Machine-learning estimates, not calculations

β-Ga2O3, Hf_Ga-Mo_Ga pair
functional: estimated HSE06
remark: shallow levels aren't counted
+3/+2 transition level relative to the CBM (downward): 2.49 eV

monoclinic HfO2, complex of interstitial F and an extra, interstitial N atom
functional: ML-estimated HSE06
binding energy in the neutral charge state: 2.26 eV

Si-I, nearest-neighbor pair of Ge at a Si site and substitutional Ag on the Si sublattice
functional: estimated HSE06
pair binding energy at total charge -1: 0.11 eV

3C-SiC, diffusing Co interstitials [+3]
functional: ML-r2SCAN
migration barrier: 3.52 eV

corundum (Al2O3), Fe_Al-Si_O complex
functional: ML-HSE06
binding energy of the 0 complex: 1.59 eV

cubic diamond (C), nearest-neighbor pair of Ge substituting for C and substitutional Ag on the C sublattice
functional: ML-predicted HSE06
neutral complex dissociation energy: 1.26 eV

α-quartz SiO2, O_i defect immediately neighbouring F substituting for O
functional: surrogate HSE06
charge-conserving binding energy for F_O(+1) + O_i(0) → F_O–O_i(+1): 0.71 eV

AlN (space group P63mc), Br migration by the vacancy mechanism, wurtzite, on N's site, paired with a vacancy of N, charge +3
functional: estimated HSE06
long-range migration barrier: 4.69 eV

baddeleyite (ZrO2), nearest-neighbour pair of one H atom in an interstitial position and the In-on-Zr substitution
functional: surrogate HSE06
remark: shallow levels aren't counted
transition level above valence band (+1/0): 0.38 eV